Surrogate-model predictions

formula & space group & system & method & remark & result \\
\hline
MgO & Fm-3m & chlorine atom occupying an oxygen site next to substitutional fluorine on the oxygen sublattice & ML-estimated HSE06 & - & complex binding energy for total charge 0 0.47 eV \\
bixbyite In2O3 & - & complex of Ge substituting for In and the Be_In substitutional defect at nearest-neighbour separation & estimated HSE06 & - & Fermi-level-dependent binding energy at the conduction band's bottom 0.44 eV \\
CuAu-I ordered InGaAs2 & - & aluminum atom occupying an indium site next to rhenium substituting for gallium, an ordered alloy & ML-HSE06 & shallow levels aren't counted & CBM-referenced depth of ε(+2/+1) 0.5 eV \\
zinc-blende GaP & - & Nb replacing a Ga atom next to an extra, interstitial Mn atom & ML-predicted HSE06 & shallow levels aren't counted & distance of the +1/0 level below the conduction band 0.95 eV \\
cuprite (Cu2O) & - & complex of bromine substituting for oxygen and a sodium atom occupying a copper site & ML-predicted HSE06 & - & binding energy of the complex formed via Br_O(+1) + Na_Cu(0) → Br_O–Na_Cu(+1) 0.24 eV \\
zinc-blende ZnS & F-43m & extra N atom between lattice sites paired with the Ga_Zn substitutional defect at nearest-neighbour distance & surrogate HSE06 & - & neutral complex dissociation energy 2.75 eV \\
zinc-blende SiGe & - & one Cu atom in an interstitial position adjacent to Pt at a site normally held by Ge, an ordered alloy & estimated HSE06 & - & pair binding energy for a Fermi level at the conduction band's bottom 0.93 eV \\
HfO2 & - & Pd_i, q = +1, monoclinic & ML-predicted HSE06 & - & migration enthalpy 2.84 eV \\